Estimates from a network trained on simulations for real and hypothetical materials (not calculations).

According to ML-r²SCAN with HSE06's shift, amorphous Si0.38Ti0.37Al0.25O1.875 (remark: a learned potential made the glass; this method failed a lab check) has a predicted Tauc optical gap of 4.4 eV.
At the ML model of a dielectric-dependent hybrid+SOC level, Sr0.5Pb0.5Zr0.5Hf0.5O3/La0.5Bi0.5InO3 on Sr0.5Ca0.5Zr0.25Ti0.75O3(001) (remark: this method failed a lab check) shows a hole barrier from Sr0.5Pb0.5Zr0.5Hf0.5O3 into La0.5Bi0.5InO3 of 0.1 eV.
At the ML-r²SCAN+rVV10 level, KYS2(0001) deposited on triclinic HfZrO4(001) [baddeleyite (001)] (remark: this method failed a lab check) shows an ideal work of separation of 0.3 J m-2.
At the ML-DFT-r2SCAN level, the (103) surface plane of CaCo2Ge2 (I4/mmm) shows a work function of 4.0 eV.
At the ML-DFT-r2SCAN level, InGeSbO6 (P4_2nm) shows a hole effective mass of 1.6 m_0.
According to ML-DFT-r2SCAN, Eu6Ta6BeO23 (P3m1) has a Drude plasma frequency of 0.3 eV.
According to ML-r²SCAN on a learned potential's paths, N migration by the interstitial mechanism in ScAlN2 (Pmc21) (path: the easiest) has a barrier height for migration of 1.4 eV.
At the ML-r²SCAN+rVV10 level, CsNp6As2 (I4/mmm) shows a predicted energy gap of 0.0 eV.
At the ML-DFT-r2SCAN level, Tl3Mg2SnF9 (P-3m1) shows a predicted energy gap of 3.4 eV.
At the ML-DFT-r2SCAN level, ZnP6N12H4 (P2_1/m) shows a total (electronic + ionic) dielectric constant of 8.
According to ML-DFT-r2SCAN, the (100) surface of Na2SnSi2O7 (P-1) has a valence band maximum below the vacuum level of 6.1 eV.
According to ML-r²SCAN+rVV10 with HSE06 band edges, Sn(100)/orthorhombic perovskite-type CaSnO3(001) has a Schottky barrier Φn of 0.7 eV.
According to ML-HSE06+SOC, the GaAs/Si interface on Al0.0625Ga0.9375As(001) (remark: this method failed a lab check) has an electron barrier from GaAs into Si of -0.6 eV.
At the ML-DFT-r2SCAN level, the (10-10) surface plane of ordered YTe0.25Se0.75 (P6_3/mmc) shows a work function of 3.2 eV.
According to ML-r²SCAN+rVV10, InGa2CrSe6 (C2/c) has a predicted energy gap of 0.7 eV.
According to ML-r²SCAN+rVV10 with HSE06 band edges, a selenium-on-sulfur antisite defect (Se(S)) in MgGa2Se2S2 (R-3m) (in the growth that favours it most) (remark: further charges may be stable) has an energy of defect formation with the Fermi level at the gap centre of 0.0 eV.
At the ML-DFT-r2SCAN level, the (10-11) surface of ScZr9Al2 (P-3m1) shows a work function of 3.5 eV.
At the ML-r²SCAN+rVV10 level, Sr2P2Se6 (R-3) shows a ΔHf of -1.1 eV/atom.
According to ML-r²SCAN+rVV10, HAlO2 (P-3m1) has a modulus of rigidity of 64 GPa.
According to ML-DFT-r2SCAN, Y2Pd3Ge2 (C2/m) has a ΔHf of -0.9 eV/atom.
At the ML-r²SCAN+rVV10 level, amorphous Ag0.07Ge0.27Te0.22Se0.44 (remark: a learned potential made the glass) shows a density (d) of 5.0 g/cc.
At the ML-DFT-r2SCAN level, MgRhGa4Ge2 (P4/mmm) shows a bulk elastic modulus of 83 GPa.
At the ML-r²SCAN+rVV10 level, C19H14TiOPS (P-1) shows a hole effective mass of 12 m_0.
According to ML-DFT-r2SCAN, the (121) surface plane of MgCaSi2P4 (I-4) has a valence band maximum below the vacuum level of 5.0 eV.
At the ML-r²SCAN and HSE06 level, Ba2Cu(PO4)2 (C2/m) shows an optical dielectric constant of 2.7.
At the ML-DFT-HSE06 level, Co2Rh4Pt3 (C2/m) shows a predicted energy gap of 0.0 eV.
At the ML-r²SCAN+rVV10 level, C14H13BrN2OS (P-1) shows a hole effective mass of 8 m_0.
According to ML-DFT-r2SCAN, a Zn3Ti gate on a-SiO2 (remark: a learned potential made the glass) has a rigid work of separation of 0.4 J m-2.
At the ML-DFT-r2SCAN level, the (110) surface plane of BaIrB (Cmce) shows a surface formation energy of 0.7 J m-2.
At the ML-DFT-r2SCAN level, the (010) surface plane of Gd2GeO5 (P2_1/c) (from the bulk band edges) shows a valence band maximum below the vacuum level of 6.8 eV.
At the ML-DFT-HSE06 level, fluorine substituting for oxygen (F(O)) in Sr2OTe (P4/nmm) (remark: further charges may be stable) shows a (0/+) charge transition level above the VBM of 2.9 eV.
At the ML-DFT-r2SCAN level, SrV3B2SbO14 (P-4m2) shows a hole effective mass of 5 m_0.